Estimated by a model fitted to DFT

## trigonal SiTe₂(011̄1)/tetragonal Dy₂O₂Te(102) interface
ML-predicted r2SCAN+rVV10 results
remark: this method failed a lab check: work of separation
work of separation: 0.55 J/m²

## hexagonal Ni₃N(112̄1)/hexagonal Tc(0001) interface
ML-predicted r2SCAN+rVV10 results
work of separation: 4.64 J/m²

## cubic Ir(110)/bcc Na(100) interface
ML-predicted r2SCAN+rVV10 results
work of separation: 2.13 J/m²

## P63/mmc NbSe2(0001) on Pm-3m CsBr(110)
ML-predicted r2SCAN+rVV10 results
remark: this method failed a lab check: work of separation
work of separation: 0.31 J/m²

## cubic YbHg(111)/cubic TmAu(111) interface
ML-predicted r2SCAN+rVV10 results
work of separation: 2.6 J/m²

## P-3m1 Ag2F(01-11) on Pm-3m KHgF3(110)
ML-predicted r2SCAN+rVV10 results
remark: this method failed a lab check: work of separation
work of separation: 0.87 J/m²

## Pm-3m MgPd(100) on I4/mmm Y2BiO2(001)
ML-predicted r2SCAN+rVV10 results
work of separation: 2.86 J/m²

## rhombohedral B₁₃C₂(0001)/hexagonal Zr(0001) interface
ML-predicted r2SCAN+rVV10 results
work of separation: 5.08 J/m²